CrFeP2 [Pmc21, no. 26] was studied in ML-r2SCAN meta-GGA, where its highest plasma frequency equals 1.81 eV.
Sr5Tm8Zn4O21 [I4/m, no. 87] was studied in ML-r2SCAN meta-GGA, where its strongest infrared line equals 273 cm-1.